## KMnO4 (I41/a)
ML-DFT-r2SCAN results
phonon contribution to the Helmholtz free energy (T = 1000 K): -266 meV atom⁻¹

## BaNi$_{2}$O$_{4}$ (P2$_{1}$/m, no. 11)
ML-r²SCAN+U results
phonon contribution to the Helmholtz free energy (T = 1000 K): -227 meV atom⁻¹

## YAlTeO$_{6}$ (P$\bar{3}$1c, no. 163)
ML-DFT-r2SCAN results
phonon contribution to the Helmholtz free energy (T = 1000 K): -165 meV atom⁻¹

## K(SeO$_{3}$)F (P2$_{1}$/c, no. 14)
ML-DFT-r2SCAN results
phonon contribution to the Helmholtz free energy (T = 1000 K): -300 meV atom⁻¹

## AcBiSe$_{2}$O$_{6}$F$_{2}$ (P2$_{1}$/m, no. 11)
ML-DFT-r2SCAN results
phonon contribution to the Helmholtz free energy (T = 1000 K): -300 meV atom⁻¹

## Cs$_{4}$PbI$_{6}$ (R$\bar{3}$c, no. 167)
ML-r²SCAN+rVV10 results
phonon contribution to the Helmholtz free energy (T = 1000 K): -648 meV atom⁻¹

## VCo$_{2}$ (Fd$\bar{3}$m, no. 227)
ML-DFT-r2SCAN results
phonon contribution to the Helmholtz free energy (T = 1000 K): -335 meV atom⁻¹

## Rb$_{2}$Zn$_{3}$SiAs$_{4}$ (Ibam, no. 72)
ML-r²SCAN+rVV10 results
phonon contribution to the Helmholtz free energy (T = 1000 K): -451 meV atom⁻¹